TcAu₄Te (P2₁/m); ML-DFT-r2SCAN; interband contribution to ε_2 at 5 eV: 7.3
ScV3Pt4Rh2 (Pmmm); ML-DFT-r2SCAN; solar absorptance at zero transmittance: 37 %
Ba2Ag3Zn4Pd (P-4m2); ML-DFT-r2SCAN; maximum plasma frequency: 4.8 eV
Li₅Ba₂As₄P₃ (C2); ML-r2SCAN shifted to the HSE06 gap+SOC; direct absorption onset at α = 1 μm⁻¹: 1.2 eV
Gd₂LiRbS₄ (Cmcm); ML-DFT-r2SCAN; Poisson coefficient: 0.25
Nb₂SiO₅ (I4₁/amd); ML-DFT-HSE06; volume: 12 Å³ per atom
nickel(111) on copper cadmium germanium selenide (103); ML-r2SCAN+rVV10; minimum atom–atom distance between film and substrate: 2.3 angstrom
Tl₄MgSb₄Se (R3m); ML-r2SCAN+rVV10; estimated band gap with SOC: 0.0 eV